Machine-learning estimates, not calculations

crystal & functional & separation work [J/m²] \\
\hline
film of divanadium carbide (110) [Pbcn] on LuPd(100) [Pm-3m] & ML-r2SCAN+rVV10 & 3.7 \\
film of manganese aluminum (001) [P4/mmm] on Co₂FeAl(110) [Fm-3m] & ML-r2SCAN+rVV10 & 4.2 \\